Estimated by a model fitted to DFT

surrogate r²SCAN+rVV10 predicts that orthorhombic Pt2Ge3(001) with an orthorhombic Nb5B6(010) overlayer has an interfacial work of separation of 3.63 J/m^2.
surrogate r²SCAN+rVV10 predicts that cubic CdO(100) with a cubic Bi2Ir2O7(100) overlayer (remark: this method failed a lab check: work of separation) has an interfacial work of separation of 0.97 J/m^2.
surrogate r²SCAN+rVV10 gives cubic TaN(100) with a cubic AuZn(110) overlayer an interfacial work of separation of 2.06 J/m^2.
surrogate r²SCAN+rVV10 gives cubic LaMg3(100) with a tetragonal IrO2(100) overlayer an interfacial work of separation of 4.81 J/m^2.
surrogate r²SCAN+rVV10 gives tetragonal V3B2(201) with a hexagonal LaCu2(10-11) overlayer an interfacial work of separation of 3.16 J/m^2.
surrogate r²SCAN+rVV10 predicts that monoclinic Ba2ZnO3(001) with a rhombohedral LiCoO2(10-14) overlayer has an interfacial work of separation of 1.13 J/m^2.
surrogate r²SCAN+rVV10 gives tetragonal MgF2(101) with a trigonal SrMg2N2(10-11) overlayer an interfacial work of separation of 0.95 J/m^2.
surrogate r²SCAN+rVV10 gives cubic LaSn3(100) with an orthorhombic Nb2C(201) overlayer an interfacial work of separation of 2.74 J/m^2.
surrogate r²SCAN+rVV10 gives cubic HfPdSn(100) with a cubic BaSe(100) overlayer an interfacial work of separation of 1.4 J/m^2.
surrogate r²SCAN+rVV10 gives hexagonal Tc(10-11) with an orthorhombic PtGe2(010) overlayer an interfacial work of separation of 3.57 J/m^2.
surrogate r²SCAN+rVV10 gives hexagonal LaGa2(0001) with a tetragonal MoO2(100) overlayer an interfacial work of separation of 2.7 J/m^2.
surrogate r²SCAN+rVV10 gives tetragonal BaS3(001) with a cubic C(100) overlayer an interfacial work of separation of 1.61 J/m^2.
surrogate r²SCAN+rVV10 predicts that orthorhombic SrHfO3(001) with a cubic HoAuSn(110) overlayer has an interfacial work of separation of 1.69 J/m^2.
surrogate r²SCAN+rVV10 predicts that Fd-3m ZnAl2S4(110) on Fm-3m Tl2PtCl6(110) has an interfacial work of separation of 0.32 J/m^2.
surrogate r²SCAN+rVV10 gives tetragonal HfSiO4(101) with a cubic NdHg(110) overlayer (remark: this method failed a lab check: work of separation) an interfacial work of separation of 1.96 J/m^2.
surrogate r²SCAN+rVV10 predicts that hexagonal Sc5Ge3(0001) with a cubic MgAu(111) overlayer has an interfacial work of separation of 2.81 J/m^2.